1. TiIr2MoO6 (R3): ML-r²SCAN+U and HSE06 ion-clamped dielectric constant 8.9
2. Sc4Cu2BiSbO12 (#2): ML-r²SCAN r2SCAN electronic dielectric constant 5.19
3. Np2Ag2SnSb2S9 (#143): ML-HSE ion-clamped dielectric constant 8.2
4. KBe2(BO3)F2 (R-3c): ML-r²SCAN ion-clamped dielectric constant 2.13